Surrogate-model predictions for real and hypothetical materials (not simulated directly):

[an ML model of a dielectric-dependent hybrid + spin-orbit coupling] β-Al₀.₂₅In₀.₅Ga₁.₂₅O₃/β-Al₀.₇₅Ga₁.₂₅O₃ interface (substrate: β-Ga₂O₃(−201)) (remark: this method failed a lab check): electron barrier from β-Al₀.₂₅In₀.₅Ga₁.₂₅O₃ into β-Al₀.₇₅Ga₁.₂₅O₃ = 0.6 eV
[an ML model of a dielectric-dependent hybrid + spin-orbit coupling] NaSbO₃/LaScO₃ interface (substrate: KTaO₃(001)) (remark: this method failed a lab check): electron barrier from NaSbO₃ into LaScO₃ = 3.9 eV